Surrogate-model predictions

Formula & Method & Remark & Result \\
\hline
orthorhombic TaNi$_3$(100) grown on cubic ZrC(100) & estimated r2SCAN+rVV10 & - & ideal work of separation (W$_{sep}$) 3.1 J/m2 \\
cubic PtAl(110) grown on orthorhombic ScGe$_2$(010) & estimated r2SCAN+rVV10 & - & ideal work of separation (W$_{sep}$) 3.1 J/m2 \\
orthorhombic Y$_3$Ge$_5$(001) grown on cubic SrMg(100) & estimated r2SCAN+rVV10 & - & ideal work of separation (W$_{sep}$) 1.9 J/m2 \\
trigonal Ba$_5$Ta$_4$O$_{15}$(0001) grown on rhombohedral B$_6$P(0001) & estimated r2SCAN+rVV10 & - & ideal work of separation (W$_{sep}$) 0.4 J/m2 \\
tetragonal IrO$_2$(110) grown on cubic Fe$_4$N(110) & estimated r2SCAN+rVV10 & - & ideal work of separation (W$_{sep}$) 4 J/m2 \\
tetragonal BiOF(001) grown on orthorhombic LaBO$_3$(101) & estimated r2SCAN+rVV10 & - & ideal work of separation (W$_{sep}$) 0.6 J/m2 \\
P6/mmm SrPd5(10-10) on R-3m KErTe2(10-11) & estimated r2SCAN+rVV10 & this method failed a lab check: work of separation & ideal work of separation (W$_{sep}$) 1.5 J/m2 \\
BeO(10$\bar{1}$0) with a Cr(110) overlayer & estimated r2SCAN+rVV10 & this method failed a lab check: a work of adhesion's change between two substrates & separation work 1.4 J/m2 \\
P63/mmc Co(10-10) on Pmmn TaNi3(001) & estimated r2SCAN+rVV10 & - & ideal work of separation (W$_{sep}$) 5 J/m2 \\
Pm-3m YPt3(111) on P-3m1 HfTe2(0001) & estimated r2SCAN+rVV10 & - & ideal work of separation (W$_{sep}$) 1.2 J/m2 \\
hexagonal MgTe(10$\bar{1}$0) grown on rhombohedral KErTe$_2$(0001) & estimated r2SCAN+rVV10 & - & ideal work of separation (W$_{sep}$) 0.4 J/m2 \\
I4/mcm Zr2Si(211) on P63/mmc BaNiO3(11-20) & estimated r2SCAN+rVV10 & this method failed a lab check: work of separation & ideal work of separation (W$_{sep}$) 4.4 J/m2 \\
Im-3m Li(100) on Pnma PdGe(111) & estimated r2SCAN+rVV10 & - & ideal work of separation (W$_{sep}$) 2.2 J/m2 \\
cubic GaP(111)B grown on rhombohedral YI$_3$(0001) & estimated r2SCAN+rVV10 & - & ideal work of separation (W$_{sep}$) 0.2 J/m2 \\
Fm-3m KCl(100) on R-3m Ca2PI(10-14) & estimated r2SCAN+rVV10 & - & ideal work of separation (W$_{sep}$) 0.6 J/m2 \\
cubic LaPd$_3$(100) grown on hexagonal TaB$_2$(10$\bar{1}$1) & estimated r2SCAN+rVV10 & - & ideal work of separation (W$_{sep}$) 3.2 J/m2 \\
Ti-terminated Ti$_2$SnC(0001) with a Ce(111) overlayer & estimated r2SCAN+rVV10 & this method has passed no lab check, and failed one on pairs that react & separation work 2.9 J/m2 \\
tetragonal CoSn$_2$(100) grown on orthorhombic TaB(010) & estimated r2SCAN+rVV10 & - & ideal work of separation (W$_{sep}$) 3.3 J/m2 \\
rhombohedral Ti$_8$C$_5$(0001) grown on hexagonal Nb$_2$GaC(0001) & estimated r2SCAN+rVV10 & - & ideal work of separation (W$_{sep}$) 5.9 J/m2 \\
rhombohedral LaSb$_5$O$_{12}$(10$\bar{1}$4) grown on rhombohedral RbDyO$_2$(10$\bar{1}$4) & estimated r2SCAN+rVV10 & - & ideal work of separation (W$_{sep}$) 1 J/m2 \\
cubic Au(110) grown on tetragonal Sm$_2$O$_2$Te(102) & estimated r2SCAN+rVV10 & this method failed a lab check: work of separation & ideal work of separation (W$_{sep}$) 1.2 J/m2 \\
Pm-3m TmIn3(110) on P21/c NdPO4(001) & estimated r2SCAN+rVV10 & this method failed a lab check: work of separation & ideal work of separation (W$_{sep}$) 1.3 J/m2 \\
Fddd Sc2S3(001) on Fm-3m Na2Se(111) & estimated r2SCAN+rVV10 & - & ideal work of separation (W$_{sep}$) 0.5 J/m2 \\
Nb$_2$O$_5$(111) with an Y(0001) overlayer & estimated r2SCAN+rVV10 & this method failed a lab check: a work of adhesion's change between two substrates & separation work 3.8 J/m2 \\